Surrogate-model predictions

Task: estimate the estimated HSE06 result for Fe on Hf's site next to Mn on Hf's site in baddeleyite-type HfO2 (remark: shallow levels aren't counted).
Answer: +2/+1 ionization level above the VBM 0.46 eV

Q: What does estimated HSE06 give for the Ag_Ge-F_i pair in rutile GeO2?
A: The binding energy (positive if they attract) (Ag_Ge(-2) + F_i(-1) → Ag_Ge–F_i(-3)) is 0.13 eV.

Task: estimate the ML-predicted HSE06 result for the nearest-neighbour configuration of the Ge-on-Al substitution and one In atom in place of a host Al atom in theta-Al2O3 (space group C2/m).
Answer: binding energy (positive if they attract) (Ge_Al(-1) + In_Al(0) → Ge_Al–In_Al(-1)) 0.17 eV

Q: What does estimated HSE06 give for substitutional P on the N site next to one Sn atom in place of a host Ga atom in wurtzite GaN?
A: The binding energy of the +1 complex is -0.06 eV.

Q: What does surrogate HSE06 give for a nearest-neighbor pair of a Li interstitial and S in place of one Si atom in 4H-SiC?
A: The binding energy of the pair in charge state +2 is -0.04 eV.

Task: estimate the estimated HSE06 result for the O vacancy next to interstitial Cr in rutile SnO2 (space group P42/mnm) (remark: shallow levels aren't counted).
Answer: (+3/+2) level measured from the valence band maximum 1.41 eV

Q: What does ML-HSE06 give for a single La vacancy as a nearest neighbour of the B-on-La substitution in hexagonal La2O3 (remark: shallow levels aren't counted)?
A: The transition level above valence band (-3/-5) is 4.96 eV.

Q: What does ML-estimated HSE06 give for the P_Ge-Sn_Si complex in zinc-blende SiGe (an ordered alloy)?
A: The charge-neutral pair binding energy is 0.29 eV.

Q: What does estimated HSE06 give for a C_O substitution paired with Fe substituting for Si in α-quartz SiO2?
A: The binding energy (positive if they attract) (C_O(-2) + Fe_Si(-1) → C_O–Fe_Si(-3)) is -1.35 eV.

Q: What does estimated HSE06 give for one Al atom in place of a host Hf atom directly beside Lu occupying one Zr site in HfZrO4 (space group Pc) (an ordered alloy)?
A: The binding energy (Fermi level at the conduction band's bottom) is -0.04 eV.

Task: estimate the estimated r2SCAN result for fluorine migration by the interstitial mechanism in WSe2 (space group P63/mmc) (bulk 2H, charge +1).
Answer: migration barrier 1.39 eV

Task: estimate the ML-HSE06 result for the Sc_Sr-Si_O pair in tetragonal SrTiO3 (remark: shallow levels aren't counted).
Answer: thermodynamic charge transition level (0/-1) from the valence band 2.79 eV